formula, space group, case, functional, remark, result
Ca, Im-3m, dilute In solute, ML-r²SCAN, -, impurity solution energy relative to its pure element -0.72 eV
"glassy Al–Si–Y–O–N (17.2 at.% Al, 11.5 at.% Si, 9.6 at.% Y, 58.6 at.% O and 3.1 at.% N)", -, -, ML-r²SCAN+rVV10, a learned potential made the glass, modulus of elasticity in tension 112 GPa
PtSrSeO₆(0001) slab, "P312, No. 149", -, ML-r²SCAN, -, γ_surf 0.99 J/m²
MgAg4Sb, C2/m, (20-3) surface, ML-r²SCAN, -, γ_surf 0.63 J/m²
Ta₂LaO₆, "C2/m, No. 12", -, ML-r²SCAN, -, ħω_p 2.13 eV
Zr₂AlO₅, "C2/c, No. 15", -, ML-r²SCAN, -, estimated bandgap energy 0.84 eV
RbCaN₃O₆, "R3, No. 146", -, ML-r²SCAN, -, bulk modulus K 27.6 GPa
ScZr2V, I4/mmm, -, ML-r²SCAN, -, bulk modulus K 79 GPa
InIr₂Mg₂, "P4/mbm, No. 127", -, ML-r²SCAN, -, shear modulus G 51 GPa
MnZrP₂O₈, "I4/mmm, No. 139", for T = 300 K, ML-r²SCAN+U, -, phonon thermal conductivity of the isotopically pure crystal 6.4 W/mK
"largely disordered HfIr/HfO₂ interface, interfacial oxygen 7 nm⁻²", -, -, ML-r²SCAN, a learned potential made the glass; this method failed a lab check, "Φm,eff 4.06 eV"
amorphous Co83Fe11Bi6, -, -, ML-r²SCAN, a learned potential made the glass, density 9.07 g cm⁻³